# Estimates from a network trained on simulations for materials that may not exist (not simulated directly)

Task: estimate the ML-r2SCAN+rVV10 result for amorphous AlLaMgON (25.5 at.% Al, 10.7 at.% La, 10.2 at.% Mg, 32.2 at.% O and 21.5 at.% N) (remark: a learned potential made the glass).
Answer: formation energy per atom -2.45 eV atom⁻¹

Task: estimate the ML-r2SCAN+rVV10 result for amorphous Si0.69Zr0.27Y0.04Ox (remark: a learned potential made the glass).
Answer: formation energy per atom -3.16 eV atom⁻¹

Task: estimate the ML-r2SCAN+rVV10 result for bilayer KTc2O4F7 (remark: this method failed a lab check).
Answer: work of separation 0.284 J m-2

Task: estimate the ML-DFT (r2SCAN) result for orthorhombic ScSF [Cmcm].
Answer: estimated E_gap 2.29 eV

Q: What does ML-DFT (r2SCAN) give for orthorhombic Cr3PdPt4F8 [Pmmn]?
A: The estimated E_gap is 0.00 eV.

Q: What does ML-DFT (r2SCAN) give for AuPtCu [Imma]?
A: The E_form is -0.07 eV atom⁻¹.

Task: estimate the ML-HSE06 + spin-orbit coupling result for the Ga0.4375Al0.5625N/ZnO interface on a (10−10) Al0.1875Ga0.8125N substrate (remark: this method failed a lab check).
Answer: valence band offset ΔE_v (positive if lower in ZnO) -0.46 eV

Q: What does ML-DFT (r2SCAN) give for orthorhombic Ba2Y2Se5 [Pnma]?
A: The estimated E_gap is 1.83 eV.